These calculated values have been blurred a little, so none is exact

[approximate DFT-HSE06] 4H-SiC in P6_3mc, no. 186, complex of a Be substitutional on Si and a Be substitutional on Si (remark: Be_Si–Be_Si(0) may not be converged; Be_Si–Be_Si can rearrange into a lower defect): (0/−) level relative to the valence band maximum = 0.42 eV
[approximate DFT-HSE06] GaN, complex of a C substitutional on N and a S substitutional on N: (+/0) level relative to the valence band maximum = 0.53 eV
[approximate DFT-HSE06] α-Al2O3 in R-3c, C on O's site next to interstitial Cu (remark: the host may rearrange around C_O–Cu_i(+3); a level of C_O–Cu_i may be missing): (3+/+) level relative to the valence band maximum = 2.52 eV